Surrogate-model predictions

According to estimated hybrid DFT (HSE06), Be_i migration in 4H-SiC (P6_3mc, no. 186) (neutral) has a migration barrier of 1.76 eV.
According to ML-estimated hybrid DFT (HSE06), Zr_Mo–Cr_i in molybdenite (MoS2) (P6_3/mmc, no. 194) has a binding energy Eb for Zr_Mo²⁻ + Cr_i²⁺ → (Zr_Mo-Cr_i)⁰ (> 0 is attractive) of 1.86 eV.
According to estimated hybrid DFT (HSE06), Ba_In–Cu_i in zinc blende InP (remark: shallow levels aren't counted) has a (0/+) donor level above the valence band of 0.08 eV.
At the ML-predicted hybrid DFT (HSE06) level, Si_O–v_O in cubic In2O3 (remark: shallow levels aren't counted) shows a (+/2+) double donor level above the valence band of 1.75 eV.
At the ML-hybrid DFT (HSE06) level, Al on Hf's site next to Be on Hf's site in HfO2 (Pca21) shows a binding energy Eb for Al_Hf⁰ + Be_Hf⁰ → (Al_Hf-Be_Hf)⁰ (> 0 is attractive) of 1.45 eV.
At the ML-estimated hybrid DFT (HSE06) level, Ge on Ga's site next to interstitial Ni in wurtzite GaN (P63mc) shows a binding energy Eb for Ge_Ga⁺ + Ni_i²⁺ → (Ge_Ga-Ni_i)³⁺ (> 0 is attractive) of -1.23 eV.
According to surrogate DFT (r2SCAN), Zr migration by the interstitial mechanism in Si3N4 (P63/m) (β-phase, charge +1) has a migration barrier of 0.99 eV.
At the ML-hybrid DFT (HSE06) level, N_O–N_O in rutile SnO2 shows a binding energy Eb for N_O⁰ + N_O⁴⁺ → (N_O-N_O)⁴⁺ (> 0 is attractive) of 3.51 eV.